A fitted model's guesses for known or invented materials:

1. amorphous Sb39Ge46Se15: ML-r²SCAN with HSE06's shift (remark: a learned potential made the glass; this method failed a lab check) predicted Tauc optical gap 0.27 eV
2. amorphous In89W7Zr4 oxide: ML-r²SCAN with HSE06's shift (remark: a learned potential made the glass; this method failed a lab check) predicted Tauc optical gap 2.64 eV
3. amorphous C58Ti26B16 oxynitride with 39% N: ML-r²SCAN with HSE06's shift (remark: a learned potential made the glass; this method failed a lab check) predicted Tauc optical gap 3.28 eV
4. amorphous Si70Y21Al9 oxynitride with 33% N: ML-r²SCAN with HSE06's shift (remark: a learned potential made the glass; this method failed a lab check) predicted Tauc optical gap 5.01 eV
5. amorphous Ge53Ga18Se29: ML-r²SCAN with HSE06's shift (remark: a learned potential made the glass; this method failed a lab check) predicted Tauc optical gap 0.70 eV
6. amorphous Al55Si45 oxynitride with 47% N: ML-r²SCAN with HSE06's shift (remark: a learned potential made the glass; this method failed a lab check) predicted Tauc optical gap 4.96 eV
7. amorphous Sb29Ge19S52: ML-r²SCAN with HSE06's shift (remark: a learned potential made the glass; this method failed a lab check) predicted Tauc optical gap 1.15 eV
8. amorphous 72.9SiO2–22.9ZrO2–4.2Al2O3 (mol%): ML-r²SCAN with HSE06's shift (remark: a learned potential made the glass; this method failed a lab check) predicted Tauc optical gap 5.92 eV
9. a-Sb13Se59S23Ge5: ML-r²SCAN with HSE06's shift (remark: a learned potential made the glass; this method failed a lab check) predicted Tauc optical gap 1.51 eV
10. amorphous 81.8Al2O3-14.5SiO2-3.6TiO2 (mol%): ML-r²SCAN with HSE06's shift (remark: a learned potential made the glass; this method failed a lab check) predicted Tauc optical gap 4.61 eV
11. amorphous 57ZnO–31SiO2–12WO3 (mol%): ML-r²SCAN with HSE06's shift (remark: a learned potential made the glass; this method failed a lab check) predicted Tauc optical gap 4.22 eV
12. a-La0.42Hf0.29Zr0.29O1.09N0.467: ML-r²SCAN with HSE06's shift (remark: a learned potential made the glass; this method failed a lab check) predicted Tauc optical gap 3.44 eV
13. amorphous 62.4SnO2–30.1SiO2–7.5P2O5 (mol%): ML-r²SCAN with HSE06's shift (remark: a learned potential made the glass; this method failed a lab check) predicted Tauc optical gap 3.34 eV
14. a-Mg0.69La0.31O0.944N0.141: ML-r²SCAN with HSE06's shift (remark: a learned potential made the glass; this method failed a lab check) predicted Tauc optical gap 3.53 eV
15. amorphous Se74Zn12Mg8In6 oxide: ML-r²SCAN with HSE06's shift (remark: a learned potential made the glass; this method failed a lab check) predicted Tauc optical gap 4.40 eV
16. a-Ge23Te69Se8: ML-r²SCAN with HSE06's shift (remark: a learned potential made the glass; this method failed a lab check) predicted Tauc optical gap 0.65 eV